Example 2.3. In0.9Hg0.1 has an ML-estimated elastic stiffness c_11 of 43.3 GPa.